According to ML-r2SCAN+U, Mn and Fe on each other's sites in MnFe2TeO7 in P-1 (charge: 0) has a swap energy ΔE<sub>swap</sub> for two nearby atoms of 0.31 eV.
At the ML-r2SCAN meta-GGA level, Hf<sub>0.44</sub>Zn<sub>0.29</sub>Mg<sub>0.18</sub>Sr<sub>0.09</sub>O<sub>1.314</sub>N<sub>0.084</sub> glass (remark: a learned potential made the glass) shows a low-frequency dielectric constant of 16.2.
According to ML-HSE06 hybrid DFT, the (101) surface of NaGd2CuS4 in Cmcm (from the bulk band edges) has an ionization potential (IP) of 5.42 eV.
At the ML-r2SCAN meta-GGA level, Si<sub>0.43</sub>Al<sub>0.32</sub>Hf<sub>0.25</sub>O<sub>0.736</sub>N<sub>0.736</sub> glass (remark: a learned potential made the glass) shows a low-frequency dielectric constant of 11.4.
According to ML-r2SCAN+rVV10, R-3c Ga2O3(01-12) on Pnma LaYO3(001), fit 2 (remark: this method failed a lab check) has an ideal work of separation of 2.22 J m-2.
According to ML-HSE06 hybrid DFT, Zn(AlF4)2 in C2/c has an ion-clamped dielectric constant of 1.94.
According to ML-r2SCAN with HSE06 band edges, the Y<sub>3</sub>Si<sub>5</sub>/AlN(000-1) metal-semiconductor junction (remark: this method failed a lab check) has a φ<sub>Bn</sub> of 2.04 eV.
At the ML model of a learned potential level, Si<sub>0.85</sub>Ti<sub>0.15</sub>O<sub>1.217</sub>N<sub>0.522</sub> glass shows a specific mass of 2.66 g/cm^3.
At the ML-r2SCAN with hybrid band edges level, amorphous Hf0.6Ga0.4O1.8 on Si (remark: a learned potential made the glass; this method failed a lab check) shows a conduction band lineup (Hf<sub>0.6</sub>Ga<sub>0.4</sub>O<sub>1.8</sub> measured from Si) of 0.98 eV.
According to ML-HSE06 hybrid DFT, N replacing O in Ba<sub>2</sub>P<sub>2</sub>TeO<sub>9</sub> in #2 (remark: further charges may be stable) has a (0/1-) level relative to the valence band maximum of 1.57 eV.
According to ML-r2SCAN meta-GGA, In<sub>4</sub>ZnIr<sub>9</sub>Sc<sub>5</sub> in #82 has an estimated bandgap of 0.00 eV.
At the ML-r2SCAN meta-GGA level, CoLuO<sub>3</sub> in #167 shows a lattice contribution to the thermal conductivity at 300 K (directional average, single isotope per element, r2SCAN + BTE) of 5.6 W/(m·K).